Q: What does ML-HSE06 hybrid DFT give for melt-quenched amorphous La0.62Si0.38O0.917N0.516 (remark: a learned potential made the glass)?
A: The predicted bandgap with tail states is 3.8 eV.

Q: What does ML-r2SCAN meta-GGA give for melt-quenched amorphous Si0.63Ti0.25Al0.12O1.052N0.592 (remark: a learned potential made the glass)?
A: The predicted bandgap with tail states is 2.0 eV.

Task: estimate the ML-HSE06 hybrid DFT result for melt-quenched amorphous Ge17Si10Te73 (at.%) (remark: a learned potential made the glass).
Answer: predicted band gap excluding tail states 1.3 eV

Task: estimate the ML-r2SCAN meta-GGA result for glassy Si₀.₆₁Sc₀.₃₃Ta₀.₀₆OxNy (N/(N+O) = 0.09) (remark: a learned potential made the glass).
Answer: predicted bandgap with tail states 3.6 eV

Q: What does ML-r2SCAN meta-GGA give for melt-quenched amorphous (SiO2)0.58(TiO2)0.42 (remark: a learned potential made the glass)?
A: The predicted bandgap with tail states is 3.3 eV.

Q: What does ML-r2SCAN+D3 give for melt-quenched amorphous Ge8Si4Te79Se9 (at.%) (remark: a learned potential made the glass)?
A: The predicted band gap excluding tail states is 1.0 eV.

Task: estimate the ML-r2SCAN+D3 result for melt-quenched amorphous Ge9Si59Sb24Se8 (at.%) (remark: a learned potential made the glass).
Answer: predicted band gap excluding tail states 1.4 eV

Q: What does ML-r2SCAN+D3 give for amorphous Ga32Si3Te65 (remark: a learned potential made the glass)?
A: The predicted band gap excluding tail states is 1.2 eV.

Task: estimate the ML-r2SCAN meta-GGA result for melt-quenched amorphous (Y2O3)0.412(SiO2)0.473(Al2O3)0.115 (remark: a learned potential made the glass).
Answer: predicted bandgap with tail states 4.5 eV

Task: estimate the ML-r2SCAN meta-GGA result for melt-quenched amorphous (Ta2O5)0.471(SiO2)0.529 (remark: a learned potential made the glass).
Answer: predicted bandgap with tail states 3.8 eV

Q: What does ML-r2SCAN meta-GGA give for melt-quenched amorphous Mg0.51Si0.32Y0.17O0.92N0.323 (remark: a learned potential made the glass)?
A: The predicted bandgap with tail states is 3.2 eV.

Q: What does ML-HSE06 hybrid DFT give for amorphous As66Ta34 oxynitride with 28% N (remark: a learned potential made the glass)?
A: The predicted bandgap with tail states is 3.1 eV.

Task: estimate the ML-r2SCAN meta-GGA result for amorphous Mg53Si47 oxynitride with 33% N (remark: a learned potential made the glass).
Answer: predicted bandgap with tail states 3.2 eV

Q: What does ML-HSE06 hybrid DFT give for melt-quenched amorphous (La2O3)0.527(SiO2)0.473 (remark: a learned potential made the glass)?
A: The predicted bandgap with tail states is 5.3 eV.

Task: estimate the ML-HSE06 hybrid DFT result for amorphous Al43La35Si12Ta10 oxide (remark: a learned potential made the glass).
Answer: predicted bandgap with tail states 5.4 eV

Q: What does ML-r2SCAN meta-GGA give for melt-quenched amorphous Ge0.36Al0.34Ta0.3O1.228N0.501 (remark: a learned potential made the glass)?
A: The predicted bandgap with tail states is 2.8 eV.

Q: What does ML-r2SCAN meta-GGA give for amorphous As94La6 oxynitride with 23% N (remark: a learned potential made the glass)?
A: The predicted bandgap with tail states is 2.5 eV.

Task: estimate the ML-HSE06 hybrid DFT result for melt-quenched amorphous Si0.55Al0.45O0.925N0.567 (remark: a learned potential made the glass).
Answer: predicted bandgap with tail states 4.4 eV

Task: estimate the ML-r2SCAN meta-GGA result for melt-quenched amorphous Si0.83Ti0.09Sc0.08O1.149N0.541 (remark: a learned potential made the glass).
Answer: predicted bandgap with tail states 2.2 eV

Q: What does ML-r2SCAN+D3 give for melt-quenched amorphous Ga10Ge17As44Te22Se7 (at.%) (remark: a learned potential made the glass)?
A: The predicted band gap excluding tail states is 1.2 eV.

Task: estimate the ML-r2SCAN meta-GGA result for melt-quenched amorphous (La2O3)0.538(SiO2)0.415(TiO2)0.046 (remark: a learned potential made the glass).
Answer: predicted bandgap with tail states 4.1 eV

Task: estimate the ML-HSE06 hybrid DFT result for amorphous Al58Ta27As15 oxide (remark: a learned potential made the glass).
Answer: predicted bandgap with tail states 4.9 eV

Task: estimate the ML-HSE06 hybrid DFT result for amorphous S65Mg35 oxide (remark: a learned potential made the glass).
Answer: predicted bandgap with tail states 5.6 eV

Q: What does ML-r2SCAN meta-GGA give for melt-quenched amorphous Si0.88Y0.12O1.689N0.167 (remark: a learned potential made the glass)?
A: The predicted bandgap with tail states is 4.1 eV.

Q: What does ML-HSE06 hybrid DFT give for melt-quenched amorphous (SiO2)0.734(Ta2O5)0.266 (remark: a learned potential made the glass)?
A: The predicted bandgap with tail states is 5.2 eV.

Q: What does ML-HSE06 hybrid DFT give for melt-quenched amorphous Si0.77La0.18Al0.05O1.043N0.561 (remark: a learned potential made the glass)?
A: The predicted bandgap with tail states is 4.4 eV.

Q: What does ML-r2SCAN+D3 give for melt-quenched amorphous Ge34As6Te38S22 (at.%) (remark: a learned potential made the glass)?
A: The predicted band gap excluding tail states is 1.2 eV.

Task: estimate the ML-HSE06 hybrid DFT result for amorphous Si97Li3 oxynitride with 26% N (remark: a learned potential made the glass).
Answer: predicted bandgap with tail states 4.7 eV

Q: What does ML-HSE06 hybrid DFT give for melt-quenched amorphous (La2O3)0.32(Al2O3)0.28(SiO2)0.4 (remark: a learned potential made the glass)?
A: The predicted bandgap with tail states is 5.5 eV.

Q: What does ML-HSE06 hybrid DFT give for melt-quenched amorphous Si0.93Mg0.07O1.789N0.094 (remark: a learned potential made the glass)?
A: The predicted bandgap with tail states is 5.4 eV.

Q: What does ML-r2SCAN+D3 give for amorphous Sb12As14Te64Se10 (remark: a learned potential made the glass)?
A: The predicted band gap excluding tail states is 0.9 eV.

Q: What does ML-HSE06 hybrid DFT give for amorphous Mg41Al35Si24 oxide (remark: a learned potential made the glass)?
A: The predicted bandgap with tail states is 5.1 eV.